Surrogate-model predictions

Compound  Symmetry  System  Method  Remark  Result
BeO  P63mc  migration of interstitial P, wurtzite, charge +3  estimated HSE06  -  diffusion barrier 2.24 eV
α-quartz SiO2  P3221  complex of arsenic in place of one silicon atom and scandium substituting for silicon  ML-HSE06  shallow levels aren't counted  +1/0 level, VBM-referenced 0.56 eV
tetragonal ZrO2  -  diffusing Fe interstitials in charge state +2  ML-predicted r2SCAN  -  kinetic barrier to long-range diffusion 2.25 eV
wurtzite GaN  P63mc  nearest-neighbour configuration of C occupying one N site and a single Cr interstitial  estimated HSE06  shallow levels aren't counted  energy of the +3/+2 transition above the valence band top 0.19 eV